Properties predicted by machine learning (not calculations)

formula; symmetry; case; method; adsorption energy of H by HSE06+D4 [eV]
Sb2TeSe2; R-3m; (0001) surface; an ML model of the study of adsorption in HSE06+D4 (starting from r2SCAN+rVV10's structures); 1.02